Estimates for ideal, clean interfaces

tetragonal Cu<sub>2</sub>HgGeS<sub>4</sub>(001) on β-In<sub>2</sub>S<sub>3</sub>(001) was studied in ML-predicted r2SCAN+rVV10, where its work of interfacial separation equals 0.61 J/m^2.
cubic NdSe(100) on rhombohedral PdCoO<sub>2</sub>(0001) was studied in ML-predicted r2SCAN+rVV10, where its work of interfacial separation equals 3.83 J/m^2.
Within ML-predicted r2SCAN+rVV10, K(110) on antifluorite-type Li<sub>2</sub>O(110) (remark: this method failed a lab check: a work of adhesion's change between two substrates) is found to have a work of separation (WoS) of 0.37 J/m^2.
β-YSF(10-10) on cubic AlP(110) was studied in ML-predicted r2SCAN+rVV10, where its work of interfacial separation equals 0.94 J/m^2.
cubic LaRh<sub>2</sub>(100) on rhombohedral Sb<sub>2</sub>Te<sub>2</sub>Se(0001) was studied in ML-predicted r2SCAN+rVV10 (remark: this method failed a lab check: work of separation), where its work of interfacial separation equals 1.57 J/m^2.
Pnma TiB(101) on R-3c MgCO3(10-14) was studied in ML-predicted r2SCAN+rVV10 (remark: this method failed a lab check: work of separation), where its work of interfacial separation equals 1.45 J/m^2.
Within ML-predicted r2SCAN+rVV10, Pm-3m SmRh(111) on Fm-3m Pb(110) is found to have a work of interfacial separation of 2.04 J/m^2.
cubic VH<sub>2</sub>(111) on cubic PrB<sub>6</sub>(111) was studied in ML-predicted r2SCAN+rVV10, where its work of interfacial separation equals 2.23 J/m^2.
body-centered tetragonal In(001) on cubic KMgF<sub>3</sub>(110) was studied in ML-predicted r2SCAN+rVV10 (remark: this method failed a lab check: work of separation), where its work of interfacial separation equals 0.32 J/m^2.
Within ML-predicted r2SCAN+rVV10, Ca(001) on V-ended SrVO3(001) (cubic perovskite structure) (remark: this method has passed no lab check, and failed one on pairs that react) is found to have a work of separation (WoS) of 2.35 J/m^2.
Within ML-predicted r2SCAN+rVV10, Fm-3m Pb(100) on C2/m MgV2O6(001) (remark: this method failed a lab check: work of separation) is found to have a work of interfacial separation of 0.33 J/m^2.
hexagonal TaB<sub>2</sub>(0001) on tetragonal TiAl<sub>3</sub>(112) was studied in ML-predicted r2SCAN+rVV10, where its work of interfacial separation equals 4.35 J/m^2.
Within ML-predicted r2SCAN+rVV10, I4/m Ti5Te4(110) on I-42d AgInSe2(110) (remark: this method failed a lab check: work of separation) is found to have a work of interfacial separation of 0.6 J/m^2.
Within ML-predicted r2SCAN+rVV10, cubic Nb<sub>3</sub>Ge(100) on rhombohedral Bi<sub>3</sub>Se<sub>4</sub>(0001) is found to have a work of interfacial separation of 2.77 J/m^2.
Fm-3m HoTe(100) on P4/nmm LaOBr(001) was studied in ML-predicted r2SCAN+rVV10 (remark: this method failed a lab check: work of separation), where its work of interfacial separation equals 0.54 J/m^2.
Within ML-predicted r2SCAN+rVV10, tetragonal Zr<sub>3</sub>Te(110) on rhombohedral NaLuS<sub>2</sub>(10-14) (remark: this method failed a lab check: work of separation) is found to have a work of interfacial separation of 1.42 J/m^2.
hexagonal YGa<sub>2</sub>(11-20) on bcc Na(110) was studied in ML-predicted r2SCAN+rVV10, where its work of interfacial separation equals 1.18 J/m^2.
Within ML-predicted r2SCAN+rVV10, P63/mmc Hf(0001) on Fm-3m Ba2MgWO6(111) (remark: this method failed a lab check: work of separation) is found to have a work of interfacial separation of 1.76 J/m^2.
Within ML-predicted r2SCAN+rVV10, Cmcm ZrSi2(021) on R3m NiS(11-20) is found to have a work of interfacial separation of 2.1 J/m^2.
tetragonal InGaAs<sub>2</sub>(001) [zincblende (100)] on rhombohedral Sr<sub>2</sub>NBr(10-14) was studied in ML-predicted r2SCAN+rVV10, where its work of interfacial separation equals 1.13 J/m^2.
Within ML-predicted r2SCAN+rVV10, rhombohedral Ti<sub>2</sub>O<sub>3</sub>(11-20) on cubic KBr(110) (remark: this method failed a lab check: work of separation) is found to have a work of interfacial separation of 0.44 J/m^2.
hexagonal Pt<sub>2</sub>Ge(10-10) on orthorhombic InVO<sub>4</sub>(010) was studied in ML-predicted r2SCAN+rVV10 (remark: this method failed a lab check: work of separation), where its work of interfacial separation equals 1.15 J/m^2.
Within ML-predicted r2SCAN+rVV10, P63mc BeO(10-10) on Fm-3m NaI(100) is found to have a work of interfacial separation of 0.55 J/m^2.
L12 HfIr<sub>3</sub>(110) on orthorhombic P(010) was studied in ML-predicted r2SCAN+rVV10 (remark: this method failed a lab check: work of separation), where its work of interfacial separation equals 4.01 J/m^2.